ML-DFT-r2SCAN gives Al₂O₃ with a Bi₃Sr overlayer (remark: a learned potential made the glass; this method failed a lab check) an effective work function of the metal on the dielectric of 3.58 eV.

ML-DFT-r2SCAN gives Sr3Ta on amorphous Al2O3 (remark: a learned potential made the glass; this method failed a lab check) an effective work function of the metal on the dielectric of 3.27 eV.

ML-DFT-r2SCAN predicts that HfSiO₄ with a crystalline Mo overlayer (remark: a learned potential made the glass; this method failed a lab check) has an effective work function of the metal on the dielectric of 4.30 eV.

ML-DFT-r2SCAN gives Nb3Sn on amorphous ZrO2 with 7 O/nm² between them (remark: a learned potential made the glass; this method failed a lab check) an effective work function of the metal on the dielectric of 4.21 eV.

ML-DFT-r2SCAN gives HfO₂ with a Fe₃Ta overlayer (remark: a learned potential made the glass; this method failed a lab check) an effective work function of the metal on the dielectric of 3.95 eV.

ML-DFT-r2SCAN predicts that HfSiO₄ with a Rh₃Nb overlayer, with 7 interfacial O atoms per nm² (remark: a learned potential made the glass; this method failed a lab check) has an effective work function of the metal on the dielectric of 5.71 eV.

ML-DFT-r2SCAN gives Al₂O₃ with an OsRe overlayer, with 4.5 interfacial O atoms per nm² (remark: a learned potential made the glass; this method failed a lab check) an effective work function of the metal on the dielectric of 5.10 eV.

ML-DFT-r2SCAN gives HfO₂ with a Nb₃Be overlayer, with 2 interfacial O atoms per nm² (remark: a learned potential made the glass; this method failed a lab check) an effective work function of the metal on the dielectric of 3.83 eV.

ML-DFT-r2SCAN predicts that Pd3Ru on amorphous HfO2 (remark: a learned potential made the glass; this method failed a lab check) has an effective work function of the metal on the dielectric of 4.72 eV.

ML-DFT-r2SCAN predicts that HfSiO₄ with a BaY overlayer, with 7 interfacial O atoms per nm² (remark: a learned potential made the glass; this method failed a lab check) has an effective work function of the metal on the dielectric of 3.56 eV.

ML-DFT-r2SCAN predicts that Re3Lu on amorphous Al2O3 (remark: a learned potential made the glass; this method failed a lab check) has an effective work function of the metal on the dielectric of 3.52 eV.

ML-DFT-r2SCAN gives Al₂O₃ with a PtZr overlayer (remark: a learned potential made the glass; this method failed a lab check) an effective work function of the metal on the dielectric of 3.86 eV.

ML-DFT-r2SCAN gives HfSiO₄ with an Al₃Ir overlayer (remark: a learned potential made the glass; this method failed a lab check) an effective work function of the metal on the dielectric of 3.97 eV.

ML-DFT-r2SCAN predicts that Co3Ir on amorphous ZrO2 (remark: a learned potential made the glass; this method failed a lab check) has an effective work function of the metal on the dielectric of 4.52 eV.

ML-DFT-r2SCAN predicts that ZrO₂ with a Ru₃Co overlayer (remark: a learned potential made the glass; this method failed a lab check) has an effective work function of the metal on the dielectric of 4.50 eV.

ML-DFT-r2SCAN predicts that largely disordered Ni3Ta on amorphous Al2O3 (remark: a learned potential made the glass; this method failed a lab check) has an effective work function of the metal on the dielectric of 4.21 eV.